For the model, the zinc niobium nickel oxide Zn3.6Nb0.4NiO5 gets an ML-estimated bandgap of 3.0 eV.